the scandium cobalt silicide ScCo2Si4 (No. 62) was studied in ML-r²SCAN, where its interband ε2 (1.5 eV) equals 18.5.